ML estimates for known or invented materials:

ML-r2SCAN+rVV10 gives SnScBi₂ in R-3m a speed of sound (longitudinal) of 3.20 km/s.